Calculated results with some random noise added

4H-SiC, complex of the O interstitial and a single Al atom replacing Si at nearest-neighbour separation
functional: approximate HSE06
pair binding energy for a Fermi level at the valence band's top: 1.36 eV

α-Al2O3, substitutional Zn on the Al sublattice next to a Cu atom at an interstitial site
functional: approximate HSE06
remark: Zn_Al–Cu_i can rearrange into a lower defect
equilibrium binding energy at mid-gap: 0.55 eV

monoclinic HfO2, nearest-neighbor pair of S at an O site and a Ca_Hf substitution
functional: approximate HSE06
binding energy with the Fermi level at the conduction band's bottom: 0.15 eV

wurtzite GaN, Ca on Ga's site next to P on N's site
functional: approximate HSE06
remark: Ca_Ga–P_N can rearrange into a lower defect
neutral-state association energy: -0.21 eV

monoclinic ZrO2, C on O's site next to Mg on Zr's site
functional: approximate HSE06
pair binding energy at total charge -4: -1.01 eV